Estimates for ideal, clean interfaces

compound	theory	remark	work of separation [J/m²]
BaMoO$_3$(111) [Pm-3m]/Ti$_3$AlC(100) [Pm-3m] stack	ML-r2SCAN+rVV10	-	2.62
CuAu(101) on B-ended ReB2(0001) (rhenium diboride structure)	ML-r2SCAN+rVV10	this method has passed no lab check, and failed one on pairs that react	2.05
P-3m1 SiTe2(0001) on Pm-3n Nb3Pt(111)	ML-r2SCAN+rVV10	-	3.26
Ia-3 Sc2O3(110) on F-43m NdPdBi(110)	ML-r2SCAN+rVV10	-	1.36
CuAu(101) [P4/mmm]/FeNi$_3$(100) [Pm-3m] stack	ML-r2SCAN+rVV10	-	3.41
TiIr$_3$(100) [Pm-3m]/NaInS$_2$(10-11) [R-3m] stack	ML-r2SCAN+rVV10	this method failed a lab check: work of separation	2.55
Fm-3m Ca(110) on P4/nmm TaMoN(001)	ML-r2SCAN+rVV10	-	1.15
P4/mmm TaRu(101) on Pnma LaCrO3(001)	ML-r2SCAN+rVV10	this method failed a lab check: work of separation	3.57
P42/mnm MgH2(101) on P42/mnm TiO2(101)	ML-r2SCAN+rVV10	-	2.19
interface between Pd(111) and MoB$_2$(01−12)	ML-r2SCAN+rVV10	this method has passed no lab check, and failed one on pairs that react	3.95
TaB(001) [Cmcm]/CaTe(100) [Fm-3m] stack	ML-r2SCAN+rVV10	this method failed a lab check: work of separation	1.66
KNiF$_3$(100) [Pm-3m]/HfZrO$_4$(001) [P-1] [baddeleyite (001)] stack	ML-r2SCAN+rVV10	-	1.19
Cu(111) [Fm-3m]/Ta$_2$Se$_3$(10-1) [P2$_1$/m] stack	ML-r2SCAN+rVV10	-	1.13
TiGa$_3$(112) [I4/mmm]/ZrNi$_3$(10-10) [P6$_3$/mmc] stack	ML-r2SCAN+rVV10	-	3.84
Ac(111) [Fm-3m]/TiSi$_2$(021) [Cmcm] stack	ML-r2SCAN+rVV10	-	2.56
Pbam Y4C5(010) on P-3m1 SrMg2As2(0001)	ML-r2SCAN+rVV10	this method failed a lab check: work of separation	1.65
P-3m1 MgBe2N2(0001) on F-43m GaAs(111)A	ML-r2SCAN+rVV10	-	0.52
PtSe$_2$(0001) [P-3m1]/BaHBr(001) [P4/nmm] stack	ML-r2SCAN+rVV10	this method failed a lab check: work of separation	0.29
LaH$_2$(111) [Fm-3m]/BaTe$_3$(100) [P-42$_1$m] stack	ML-r2SCAN+rVV10	this method failed a lab check: work of separation	2.02
Ca(111) on B-ended MgB2(0001) (aluminium diboride structure)	ML-r2SCAN+rVV10	this method has passed no lab check, and failed one on pairs that react	3.53
I-42d AgAlSe2(110) on R-3 CaSnO3(10-14)	ML-r2SCAN+rVV10	-	1.19
CuGaS$_2$(103) [I-42d]/CuBSe$_2$(103) [I-42d] stack	ML-r2SCAN+rVV10	-	1.42
P6/mmm HfB2(0001) on I4/mcm CoSn2(100)	ML-r2SCAN+rVV10	-	3.04
YGa$_2$(11-20) [P6/mmm]/TiSi$_2$(010) [Cmcm] stack	ML-r2SCAN+rVV10	-	2.81